These calculated values have been blurred a little, so none is exact.

Result for the Mg_Si–Mg_Si pair in low quartz (silica) (remark: Mg_Si–Mg_Si(-3) may not be converged; Mg_Si–Mg_Si can rearrange into a lower defect), approximate HSE06 hybrid DFT level, transition level above valence band (-2/-3): 4.65 eV.
Entry for the Sr_Hf–N_O pair in monoclinic hafnium oxide (P21/c, No. 14) (remark: N_O–Sr_Hf(0) has rearranged away from the named sites; the host may rearrange around N_O–Sr_Hf(0)): approximate HSE06 hybrid DFT transition level above valence band (+2/0) = 1.8 eV.
If you need the transition level above valence band (+2/+1) for F on S's site next to F on S's site in 2H-MoS2 (P63/mmc) (remark: F_S–F_S(+2) has its parts in two layers), approximate r2SCAN meta-GGA gives about 0.88 eV.
Estimated transition level above valence band (+1/0) for the O_N–C_N pair in beta-silicon nitride (approximate HSE06 hybrid DFT): 1.32 eV.
Within approximate PBE0, the transition level above valence band (0/-1) for the Y_Al–Ti_Al pair in α-alumina (R-3c, No. 167) comes to 6.71 eV.
Result for the O_i–Hf_Zr pair in monoclinic zirconia (P21/c, No. 14), approximate r2SCAN meta-GGA level, transition level above valence band (0/-2): 1.23 eV.
Approximate HSE06 hybrid DFT transition level above valence band (0/-2) for Si on Al's site next to interstitial N in wurtzite AlN (P63mc) (remark: the host may rearrange around Si_Al–N_i(-2)): about 4.70 eV.
The approximate HSE06 hybrid DFT value of the transition level above valence band (-1/-2) for the Zn_Ga–Li_Zn pair in IGZO (P2/m, No. 10, long-range-ordered alloy) is about 0.75 eV.
Here the transition level above valence band (-1/-2) for the Hf_Al–F_O pair in sapphire (alumina) is given by approximate PBE0 as about 7.69 eV.
